Estimates, from a fitted model

Each compound, then its ML-estimated stiffness coefficient C13 [gigapascals]
KHgCl3 | 17.5
Mo5GeB2 | 193
Ba3Al2Ge4O14 | 56
Hf0.92Zr0.08 | 68
W3Ge | 173
Mn0.98Cu0.001Mg0.009Ca0.01CO3 | 75
Fe2Cu3TeO9 | 118
LaTl9Bi6Te6Se9 | 25.3
F2 | 2.73
MnSi2 | 73
Al0.79Sc0.21N | 123
Ta0.87Ti0.13Se2 | 15.9
MgGe2 | 32.1
Cr2GeO4 | 97
Mg3NbSb5 | 33.9
tetragonal magnesium chloride fluoride (P4/nmm) | 29.2
Sn0.86Sb0.14O2 | 149
LaFe0.2Ni1.8Ge2 | 80
Ba2P | 13.2
magnesium hexafluorostannate | 17.3
Nb6N5 | 153
Ce0.04Tm0.96 | 24.1